Values estimated by a neural network for real and hypothetical materials (not first-principles results)

Calculations on YAlCd2Ag2Te6 in Pna2_1, #33 with ML-HSE yield an E_form of -0.69 eV atom⁻¹. Calculations on a (100)-oriented surface of Sr2FeGe2O7 in P-42_1m, #113 (from the bulk band edges) with ML-r2SCAN+U yield a valence band maximum below the vacuum level of 4.87 eV. With ML-r²SCAN, we obtain for the Mo3Nb/a-Al2O3 interface (remark: a learned potential made the glass) an unrelaxed work of adhesion of 2.42 J/m2. Calculations on BiSc2SbO8 in Cmmm, #65 with ML-r²SCAN yield an estimated energy band gap of 0.99 eV. Calculations on PbHf7O16 in P1 with ML-r²SCAN yield a r2SCAN high-frequency relative permittivity of 4.90. With ML-r2SCAN+U, we obtain for MnVWO6 in P-1, #2 an incompressibility of 135 GPa. With ML-r²SCAN, we obtain for a (10-1)-oriented surface of Fr2PaF7 in C2/c, #15 (from the bulk band edges) a valence band maximum below the vacuum level of 7.74 eV. With ML-r²SCAN, we obtain for Ca3Be6Ga3Si4Pd9 in P-4m2, #115 an E_form of -0.59 eV atom⁻¹.